Task: estimate the ML-r2SCAN+rVV10 result for glassy Sn21Si12.3O66.7 (remark: a learned potential made the glass).
Answer: per-atom formation energy -2.13 eV/atom

Q: What does ML-r2SCAN+rVV10 give for glassy silicon-phosphorus-selenium (28 at.% Si, 8 at.% P and 64 at.% Se) (remark: a learned potential made the glass)?
A: The per-atom formation energy is -0.32 eV/atom.

Q: What does ML-r2SCAN give for amorphous Mg38Ca52Zr10 (remark: a learned potential made the glass)?
A: The per-atom formation energy is 0.06 eV/atom.

Q: What does ML-r2SCAN+rVV10 give for glassy Al28.2Mg6.9Si5.2O59.7 (remark: a learned potential made the glass)?
A: The per-atom formation energy is -3.15 eV/atom.

Q: What does ML-r2SCAN+rVV10 give for amorphous Si57Ta27Ca16 oxide (remark: a learned potential made the glass)?
A: The per-atom formation energy is -3.04 eV/atom.

Q: What does ML-r2SCAN+rVV10 give for glassy zirconium-nitrogen-hydrogen (32 at.% Zr, 39 at.% N and 29 at.% H, 2.522 g/cc) (remark: a learned potential made the glass)?
A: The per-atom formation energy is -1.31 eV/atom.

Q: What does ML-r2SCAN+rVV10 give for amorphous Hf68Si24Al8 oxide (remark: a learned potential made the glass)?
A: The per-atom formation energy is -3.49 eV/atom.

Task: estimate the ML-r2SCAN+rVV10 result for glassy Hf25.9La6.9Si1.7O65.5 (remark: a learned potential made the glass).
Answer: per-atom formation energy -3.73 eV/atom

Task: estimate the ML-r2SCAN+rVV10 result for glassy La29.4Al5.5Sn4.3O60.9 (remark: a learned potential made the glass).
Answer: per-atom formation energy -3.42 eV/atom

Task: estimate the ML-r2SCAN+rVV10 result for glassy In32.2Mg7.3W1.2O59.3 (remark: a learned potential made the glass).
Answer: per-atom formation energy -1.97 eV/atom

Task: estimate the ML-r2SCAN result for non-crystalline nickel-molybdenum-cobalt-boron (63 at.% Ni, 13 at.% Mo, 8 at.% Co and 16 at.% B) (remark: a learned potential made the glass).
Answer: per-atom formation energy 0.01 eV/atom

Q: What does ML-r2SCAN+rVV10 give for glassy niobium-tantalum-selenium (43 at.% Nb, 24 at.% Ta and 33 at.% Se) (remark: a learned potential made the glass)?
A: The per-atom formation energy is -0.42 eV/atom.

Task: estimate the ML-r2SCAN+rVV10 result for glassy Hf17.4La10.1Zr5.1Zn3.6O63.8 (remark: a learned potential made the glass).
Answer: per-atom formation energy -3.60 eV/atom

Task: estimate the ML-r2SCAN result for glassy titanium-iron-zirconium-nitrogen (55 at.% Ti, 22 at.% Fe, 4 at.% Zr and 19 at.% N) (remark: a learned potential made the glass).
Answer: per-atom formation energy -0.59 eV/atom

Task: estimate the ML-r2SCAN+rVV10 result for glassy Ta18.3Ti6.1Si4.3La1.8O69.4 (remark: a learned potential made the glass).
Answer: per-atom formation energy -3.11 eV/atom

Q: What does ML-r2SCAN+rVV10 give for amorphous Sb62W14Al13Ga11 oxide (remark: a learned potential made the glass)?
A: The per-atom formation energy is -1.81 eV/atom.